Neural-network predictions for materials that may not exist (not first-principles results)

crystal; theory; remark; material density [g/cm³]
amorphous Ti68Ta23Mo6W3; ML-r2SCAN meta-GGA; a learned potential made the glass; 8.16